Estimates, from a fitted model

# ML-estimated formation energy [eV/atom]
Rh2Ca5 -0.31
BiHS (Pnma, orthorhombic) -0.12
LiH2ITe -0.51
RbIO2Cl2 (Pca2_1, orthorhombic) -1.03
DyNaF4 -4.00
AuRbI4 -0.63
CrSm3N4 -1.47
MnBaF6 -3.25